# Predictions of a model fitted to DFT for real and hypothetical materials

When V2CuMg (P4mm, tetragonal) is calculated with ML-DFT (r2SCAN), the absorption of a small sphere in water (400 to 700 nm) is 11.4 μm²/μm³.
When Pnma Ca2Sn(001) on top of R-3m RbHoSe2(10-14) is calculated with ML-r2SCAN+rVV10, the interface dipole is 0.42 eV.
When a missing germanium atom (VGe) in LiInGe3O8 (P3m1, trigonal) (Δμ at the growth limit of lowest defect ΔH_f) is calculated with ML-r2SCAN with HSE06 band edges (remark: further charges may be stable), the formation energy with Fermi level at valence band top (charge +2) is 4.02 eV.
We ran ML-DFT (r2SCAN) on SrScRh2 (P4/mmm, tetragonal) and found that its resistivity times mean free path is 12.7 ×10⁻¹⁶ Ω m².